La2GaSi (P21/m, no. 11) | ML-r2SCAN | R at λ = 633 nm: 47.2 %
LaPdCuTi (R3m, no. 160) | ML-r2SCAN | R at λ = 633 nm: 57.1 %
Mn4Pd5Pt (C2/m, no. 12) | ML-r2SCAN | R at λ = 633 nm: 60.2 %
V5MoNi4 (P63/m) | ML-r2SCAN | R at λ = 633 nm: 60.6 %
ZrAuZnIn (F-43m, no. 216) | ML-r2SCAN | R at λ = 633 nm: 49.9 %
Ce2DyMg2NbP2 (P-42m, no. 111) | ML-r²SCAN+rVV10 | R at λ = 633 nm: 47.2 %
YRuSi5 (P4/mmm, no. 123) | ML-r2SCAN | R at λ = 633 nm: 53.9 %
YPdAl6 (P4/mmm) | ML-r2SCAN | R at λ = 633 nm: 58.9 %
Ti3MoPd2 (Cmmm, no. 65) | ML-r2SCAN | R at λ = 633 nm: 60.2 %
MgPd6Cu (P4/mmm, no. 123) | ML-r2SCAN | R at λ = 633 nm: 65.4 %
Pd6AuSn2 (C2/m) | ML-r2SCAN | R at λ = 633 nm: 60.6 %
B6GeBi2S3 (C2/m) | ML-r²SCAN+rVV10 | R at λ = 633 nm: 38.7 %
VSrB (Pnma, no. 62) | ML-r2SCAN | R at λ = 633 nm: 43.4 %
LaPt6B2 (P6/mmm) | ML-r2SCAN | R at λ = 633 nm: 51.5 %
Al3In16Ga2Sn3 (Pm, no. 6) | ML-r2SCAN | R at λ = 633 nm: 86.4 %
Zr2NbCd2W6 (P63/mmc, no. 194) | ML-r2SCAN | R at λ = 633 nm: 56.7 %